Wherever a method is named below, the value is a machine-learned estimate of what it would give, not a calculation or measurement. Some random noise has been added.

In the ML-HSE06 hybrid DFT description of the complex formed when interstitial Co joins a complex of one vacancy and two As on adjoining lattice sites in α-germanium, the trap binding energy (last interstitial only, all species neutral, positive if trapped) is 3.30 eV.
For interstitial vanadium complexed with Te on the O site in α-tin monoxide (P4/nmm, tetragonal), ML-HSE06 hybrid DFT gives the complex binding energy for neutral pair from neutral constituents (energy released on pairing) as -0.8 eV.
In this work, the E_bind for neutral pair from neutral constituents (positive means attraction) for an interstitial copper atom paired with an interstitial chlorine atom in beta-gallium sesquioxide at the ML-HSE06 hybrid DFT level is 2.3 eV.
Entry for a film of Ru (0001) on fluorite-type SrF2 (110) with a sheet density of 1.2e15 N atoms per cm² at the interface (remark: not checked against measurements): ML-r2SCAN meta-GGA work of separation (relaxed, with the impurity staying on whichever surface gives the lower energy) = about 0.0 J/m^2.
This section concerns a vacancy–Au defect pair (V_Zr–Au_Zr) in monoclinic ZrO₂, whose binding energy (positive if they attract) (between neutral defects) in ML-HSE06 hybrid DFT is 0.4 eV.
Estimated pair binding energy (positive means attraction) for neutral pair from neutral constituents for Cu on C's site next to interstitial Pd in C (Fd-3m) (ML-HSE06 hybrid DFT): about 5.6 eV.
Applied to an Y–Au defect pair (Y_Cd–Au_i) in CdTe (cadmium telluride), ML-HSE06 hybrid DFT gives the binding energy (positive if they attract) (between neutral defects) as 1.3 eV.
With the ML-r2SCAN meta-GGA functional, the segregation energy per dopant atom for the Ir2Si/SiGe (110) interface with Se occupying one Si site (remark: an idealized interface) works out to -2.0 eV.
At the ML-r2SCAN+rVV10 level, the work of separation (relaxed separated slabs minus the joined interface, per unit area, with the impurity on its preferred side) for a film of Cu3Au (111) on fluorite-type CaF2 (111) with 9.0 atoms of Cl per square nanometre at the interface (remark: this method failed a lab check: a work of adhesion's change between two substrates) is 0.3 J/m^2.
For a single Mg atom replacing Si in the interfacial region of amorphous Ti0.8Si0.2O2/SiGe (100) (remark: an idealized interface; a learned potential made the glass), ML-r2SCAN meta-GGA gives the best-site segregation energy (interface minus semiconductor interior) as -2.6 eV.
For the Eb (neutral defects, > 0 is attractive) of a molybdenum interstitial adjacent to substitutional nitrogen (Moᵢ–N_Ge) in diamond-cubic Ge (Fd-3m), ML-HSE06 hybrid DFT yields 2.85 eV.
Estimated binding energy (positive if they attract) (between neutral defects) for Pt on Ge's site next to interstitial S in zinc-blende SiGe (F-43m, an ordered alloy) (ML-HSE06 hybrid DFT): 0.4 eV.
ML-r2SCAN meta-GGA puts the segregation energy (final minus initial energy as the dopant leaves the semiconductor interior for the best interface site) for an extra Mo atom between lattice sites at the interface that Si (100) forms with amorphous B0.9Hf0.1O1.55 (remark: an idealized interface; a learned potential made the glass) at -0.3 eV.
Method: ML-r2SCAN+rVV10; property: work of separation; structure: the Cu (111)/FeSi-type RhSi (001) boundary decorated with 8.0 atoms/nm² of Al (remark: this method has passed no lab check, and failed one on pairs that react); value: 2.83 J/m^2.
We report the ML-HSE06 hybrid DFT binding energy E_b (neutral pair from neutral constituents, isolated defects minus complex) for the Sr–Cu complex (Sr_Si–Cu_Si) in zinc-blende Si0.5Ge0.5 (F-43m, cubic, atomically ordered alloy) as 0.60 eV.
The total binding energy (fully separated minus clustered, neutral charge states throughout) obtained with ML-HSE06 hybrid DFT for a cluster of three Sb and one C substituted next to a vacancy in diamond cubic silicon (Fd-3m, No. 227) is 5.01 eV.
System: a zinc–molybdenum defect pair (ZnC–MoC) in cubic diamond (C); functional: ML-HSE06 hybrid DFT; binding energy (neutral defects, isolated defects minus complex): about 2.1 eV.
